Surrogate-model predictions for possibly hypothetical materials (not simulated directly):

When Ca5Al6 (Cmmm) is calculated with ML-DFT (r2SCAN), the imaginary part of the interband dielectric function at 0.75 eV is 23.4.

When hexagonal Mg₂Ho₉La₆CN₇ (P6̄m2) is calculated with ML-DFT (r2SCAN), the imaginary part of the interband dielectric function at 0.75 eV is 33.7.

We ran ML-DFT (r2SCAN) on orthorhombic intermetallic Hf₉Zn₂Bi₁₀Pt₃ (Cmmm) and found that its imaginary part of the interband dielectric function at 0.75 eV is 33.2.

When tetragonal intermetallic La₁₄InAl (P4/mmm) is calculated with ML-DFT (r2SCAN), the imaginary part of the interband dielectric function at 0.75 eV is 80.

When orthorhombic intermetallic PrPt (Cmcm) is calculated with ML-DFT (r2SCAN), the imaginary part of the interband dielectric function at 0.75 eV is 20.8.

We ran ML-DFT (r2SCAN) on hexagonal SnSc₄N₂Se (P6̄m2) and found that its imaginary part of the interband dielectric function at 0.75 eV is 25.8.

We ran ML-DFT (r2SCAN) on MnAuPdMg (P63mc) and found that its imaginary part of the interband dielectric function at 0.75 eV is 37.2.

We ran ML-DFT (r2SCAN) on tetragonal strontium rhodium phosphide SrRh₂P₂ (P4/nmm) and found that its imaginary part of the interband dielectric function at 0.75 eV is 40.8.

When tetragonal Bi₄Ba₂SeSb₃ (P4̄m2) is calculated with ML-DFT (r2SCAN), the imaginary part of the interband dielectric function at 0.75 eV is 26.1.

When monoclinic molybdenum iron boride MoFe₃B₄ (Pm) is calculated with ML-DFT (r2SCAN), the imaginary part of the interband dielectric function at 0.75 eV is 45.2.

When orthorhombic intermetallic ScMn₅ (Cmmm) is calculated with ML-DFT (r2SCAN), the imaginary part of the interband dielectric function at 0.75 eV is 33.3.

When Cu2PdZn2Ga2 (C2) is calculated with ML-DFT (r2SCAN), the imaginary part of the interband dielectric function at 0.75 eV is 48.5.